Neural-network predictions for materials that may not exist (not first-principles results):

## Al3PS (space group P21/m)
ML-r2SCAN results
root-mean-square Fermi velocity: 6.05 ×10⁵ m/s